Predictions of a model fitted to DFT for known or invented materials:

According to ML-r²SCAN+rVV10 with HSE06 band edges, TiO2(101) [I41/amd] on a cubic ZnAl2O4(110) substrate has a band offset VBM(film) − VBM(substrate) of -0.34 eV.
According to ML-r²SCAN+rVV10 with HSE06 band edges, Ca replacing Dy in DyKS2 (No. 166) (in the growth that favours it most) (remark: further charges may be stable) has a defect formation energy at mid-gap of -0.08 eV.
At the ML-r²SCAN+rVV10 level, AlO3·H2O (No. 2) shows a CBM effective mass of 5.6 m_e.
According to ML-HSE06 on a learned potential's paths, Zn(i) migration in Ga2ZnO4 (No. 227) (ion charge: 2, path: the easiest) has a migration energy of 0.28 eV.